Estimates for ideal, clean interfaces

orthorhombic MoO3(100)/tetragonal InGaSb2(100) [zincblende (110)] stack by ML-r2SCAN+rVV10 → work of separation (WoS) 0.38 J m⁻²
trigonal Ag2F(01-11)/tetragonal V8N(110) stack by ML-r2SCAN+rVV10 → work of separation (WoS) 3.54 J m⁻²
orthorhombic V6Si5(010)/cubic TaIr3(100) stack by ML-r2SCAN+rVV10 → work of separation (WoS) 5.52 J m⁻²
P6/mmm ScB2(0001) on Fm-3m Ag(111) by ML-r2SCAN+rVV10 → work of separation (WoS) 2.86 J m⁻²
hexagonal Ta2GaC(0001)/cubic ThN(100) stack by ML-r2SCAN+rVV10 → work of separation (WoS) 2.62 J m⁻²
cubic LaPd3(110)/hexagonal TaSi2(0001) stack by ML-r2SCAN+rVV10 → work of separation (WoS) 3.75 J m⁻²
I41md TaAs(103) on Fm-3m Rh(111) by ML-r2SCAN+rVV10 → work of separation (WoS) 3.64 J m⁻²
TiO2(100) [P42/mnm]/hexagonal BeO(11-20) stack by ML-r2SCAN+rVV10 → work of separation (WoS) 0.66 J m⁻²
bcc Mo(100)/orthorhombic AlTaO4(001) stack by ML-r2SCAN+rVV10 (remark: this method failed a lab check: work of separation) → work of separation (WoS) 1.87 J m⁻²
Co(0001) on VN(001) (rock salt structure) by ML-r2SCAN+rVV10 (remark: this method has passed no lab check, and failed one on pairs that react) → interfacial cleavage energy 2.88 J m⁻²
P-6m2 NbN(10-11) on Fm-3m GeTe(111) by ML-r2SCAN+rVV10 (remark: this method failed a lab check: work of separation) → work of separation (WoS) 2.39 J m⁻²
Im-3m Mo(110) on Fm-3m BaF2(110) by ML-r2SCAN+rVV10 (remark: this method failed a lab check: work of separation) → work of separation (WoS) 0.63 J m⁻²
tetragonal Ba3SiO5(112)/cubic InAs(110) stack by ML-r2SCAN+rVV10 → work of separation (WoS) 0.49 J m⁻²
orthorhombic YSi(001)/cubic CoSi2(110) stack by ML-r2SCAN+rVV10 → work of separation (WoS) 2.61 J m⁻²
L12 VIr3(110)/orthorhombic LaGaO3(100) stack by ML-r2SCAN+rVV10 (remark: this method failed a lab check: work of separation) → work of separation (WoS) 2.81 J m⁻²
rhombohedral Bi(0001)/hexagonal LaBr3(10-10) stack by ML-r2SCAN+rVV10 (remark: this method failed a lab check: work of separation) → work of separation (WoS) 0.34 J m⁻²
tetragonal CdZnTe2(100) [zincblende (110)]/MoSi2-type OsAl2(001) stack by ML-r2SCAN+rVV10 → work of separation (WoS) 0.92 J m⁻²
cubic LaPb3(110)/cubic LaPt2(111) stack by ML-r2SCAN+rVV10 → work of separation (WoS) 2.22 J m⁻²
Rh(001) on N-ended MoN(11−20) (δ-MoN structure) by ML-r2SCAN+rVV10 (remark: this method has passed no lab check, and failed one on pairs that react) → interfacial cleavage energy 2.82 J m⁻²
hexagonal AlB2(0001)/hexagonal AlN(0001)A stack by ML-r2SCAN+rVV10 (remark: this method failed a lab check: work of separation) → work of separation (WoS) 3.6 J m⁻²
monoclinic SrNb2O6(010)/rhombohedral LaAlO3(10-14) stack by ML-r2SCAN+rVV10 → work of separation (WoS) 1.94 J m⁻²
orthorhombic Cu2SnTe3(101)/cubic ScAs(100) stack by ML-r2SCAN+rVV10 → work of separation (WoS) 0.81 J m⁻²
Fm-3m NbC(100) on P21/c Ag2SiS3(001) by ML-r2SCAN+rVV10 (remark: this method failed a lab check: work of separation) → work of separation (WoS) 0.92 J m⁻²
cubic ZrRu(110)/cubic ScSb(100) stack by ML-r2SCAN+rVV10 → work of separation (WoS) 2.35 J m⁻²